Estimated by a model fitted to DFT

P4<sub>2</sub>/n Zr<sub>3</sub>Ge (100)/R-3m NaYS<sub>2</sub> (10-14) / surrogate r2SCAN+rVV10 (remark: this method failed a lab check: work of separation) / work of separation: 1.43 J m⁻²
Pnma Fe<sub>3</sub>C (110)/I4/mcm TlInSe<sub>2</sub> (100) / surrogate r2SCAN+rVV10 (remark: this method failed a lab check: work of separation) / work of separation: 1.14 J m⁻²
Pm-3m RuAl (100)/P-3m1 Ni<sub>2</sub>In<sub>3</sub> (0001) / surrogate r2SCAN+rVV10 / work of separation: 3.65 J m⁻²
P6<sub>3</sub>/mmc Ta<sub>2</sub>AlC (0001)/P6<sub>3</sub>mc ZnO (10-10) / surrogate r2SCAN+rVV10 (remark: this method failed a lab check: work of separation) / work of separation: 2.71 J m⁻²
P4/mmm MnIr (110)/I4/mmm Sm<sub>2</sub>O<sub>2</sub>Te (103) / surrogate r2SCAN+rVV10 (remark: this method failed a lab check: work of separation) / work of separation: 1.79 J m⁻²
CuPd (110)/TiO2-terminated SrTiO<sub>3</sub> (001) (cubic perovskite structure) interface / surrogate r2SCAN+rVV10 (remark: this method failed a lab check: a work of adhesion's change between two substrates) / work of separation: 1.33 J m⁻²
Fm-3m TaC(100) on Pm-3m LaPd3(100) / surrogate r2SCAN+rVV10 / work of separation: 2.63 J m⁻²
P-3m1 CaZn<sub>2</sub>P<sub>2</sub> (10-11)/Pnma YCuS<sub>2</sub> (101) / surrogate r2SCAN+rVV10 / work of separation: 0.87 J m⁻²
C2/m As<sub>2</sub>Te<sub>3</sub> (001)/P-3m1 BaMg<sub>2</sub>Bi<sub>2</sub> (10-11) / surrogate r2SCAN+rVV10 / work of separation: 0.46 J m⁻²
Pnma PdSi (011)/Immm Rb<sub>2</sub>PtS<sub>2</sub> (001) / surrogate r2SCAN+rVV10 (remark: this method failed a lab check: work of separation) / work of separation: 0.5 J m⁻²
R-3c LaCuO<sub>3</sub> (11-20)/P6<sub>3</sub>/mmc Ti<sub>2</sub>AlN (0001) / surrogate r2SCAN+rVV10 / work of separation: 7.42 J m⁻²
Pm-3m CoGa (110)/R-3m BaTiF<sub>6</sub> (11-20) / surrogate r2SCAN+rVV10 (remark: this method failed a lab check: work of separation) / work of separation: 0.39 J m⁻²
Fd-3m Ti<sub>2</sub>C (110)/R-3m NaHF<sub>2</sub> (01-12) / surrogate r2SCAN+rVV10 (remark: this method failed a lab check: work of separation) / work of separation: 1.57 J m⁻²
Pm-3m TmAu (111)/P-3m1 Co<sub>2</sub>AlSi<sub>2</sub> (0001) / surrogate r2SCAN+rVV10 / work of separation: 2.87 J m⁻²
Pm-3m TmAu (111)/P6<sub>3</sub>/mmc C (0001) / surrogate r2SCAN+rVV10 / work of separation: 1.14 J m⁻²
P6<sub>3</sub>/mmc MoS<sub>2</sub> (0001)/R-3 NiTiO<sub>3</sub> (0001) / surrogate r2SCAN+rVV10 / work of separation: 0.64 J m⁻²